Surrogate-model predictions for materials that may not exist.

We ran ML-r²SCAN on rhombohedral HfCoB24 (R3c, rhombohedral) (remark: without LO-TO splitting) and found that its maximum zone-center phonon frequency (no LO-TO splitting) is 1155 cm⁻¹.